Machine-learning estimates, not calculations

With surrogate HSE06, we obtain for a pair made of a selenium-on-oxygen substitution and a fluorine-on-oxygen substitution in monoclinic HfO2 a binding energy (positive if they attract) (F_O(0) + Se_O(-1) → F_O–Se_O(-1)) of 0.9 eV.